Estimates from a network trained on simulations for known or invented materials:

Task: estimate the ML-r2SCAN+rVV10 and HSE06 result for orthorhombic sodium scandium tin oxide (NaScSnO4) (Pmc2_1, orthorhombic).
Answer: static dielectric constant ε_0 13

Q: What does ML-r²SCAN give for orthorhombic holmium iridium silicide (HoIrSi) (Pnma, orthorhombic)?
A: The formation energy is -1.2 eV/atom.

Task: estimate the ML-HSE result for VNbO4 (C2).
Answer: optical dielectric constant 5.6

Task: estimate the ML-r2SCAN+rVV10 result for a molybdenum(110) contact to 1L-Bi2Se3.
Answer: unrelaxed W_sep 4.8 J m-2

Task: estimate the ML-r²SCAN result for the monoclinic In-Mn compound In2Mn9(10-2) surface (P2_1/c, monoclinic).
Answer: WF 4.0 eV

Task: estimate the ML-r²SCAN result for tetragonal Sm-Pd-Ga-Al compound Sm2Pd3GaAl4 (P-4m2, tetragonal).
Answer: plasma frequency 4.8 eV

Q: What does ML-r2SCAN+rVV10 with HSE06 band edges give for I-42d CuBSe2(103) on Pmc21 ScAlN2(110) [wurtzite (10-10)]?
A: The valence band offset ΔE_v (positive if lower in ScAlN2) is 1.5 eV.

Task: estimate the ML-r2SCAN+rVV10 with HSE06 band edges result for a film of fcc copper(110) on monoclinic scandium tantalate (110) (remark: this method failed a lab check).
Answer: Φ_Bn 1.6 eV

Q: What does ML-r2SCAN+rVV10 give for ZnTa2O2Br8 (P-1) (remark: without LO-TO splitting)?
A: The top zone-centre optical mode is 753 cm^-1.

Q: What does ML-r²SCAN give for the Al_Ca–Ca_Al double antisite in orthorhombic calcium aluminum indium oxide (Ca3Al4In2O12) (Cmc2_1, orthorhombic) (charge: 0)?
A: The formation energy of a close antisite pair is 2.6 eV.

Task: estimate the ML-r²SCAN result for hexagonal Zn3Ge17W (P-62c, hexagonal).
Answer: plasma frequency 1.6 eV

Q: What does ML-r2SCAN+rVV10 give for the hexagonal LiAsF6·3H2O(11-21) surface (P6_3mc, hexagonal)?
A: The surface energy is 0.3 J m-2.